Properties predicted by machine learning for materials that may not exist

| Compound | Symmetry | Case | Functional | Remark | Transition level above valence band (+1/0) [eV] |
|---|---|---|---|---|---|
| Ga2SbSe4 | P4/nnc | H interstitial | ML-DD-RSH-CAM | further charges may be stable | 1.43 |
| Ca2Mg4Se3S3 | P-1 | Mg self-interstitial | ML-DFT-HSE06 | further charges may be stable | 3.28 |
| TiGeO4 | Cm | Ge vacancy | ML-DFT-HSE06 | further charges may be stable | 0.95 |
| NaSrCuF6 | P4/ncc | F-on-Cu antisite defect | ML-r2SCAN with HSE06 band edges | further charges may be stable | 1.42 |
| beta-NaFeO2-type LiInSe2 | - | Zr-for-In substitution | ML-DD-RSH-CAM | further charges may be stable | 2.68 |
| CsNb4Br11 | Pmma | H interstitial | ML-r2SCAN+rVV10 with HSE06 band edges | further charges may be stable | 0.35 |
| Y2O2Se | P6_3/mmc | Y self-interstitial | ML-DFT-HSE06 | further charges may be stable | 2.70 |
| Sm3VO7 | P2_1/c | O-on-Sm antisite defect | ML-r2SCAN+rVV10 with HSE06 band edges | further charges may be stable; 4f levels left out | 1.31 |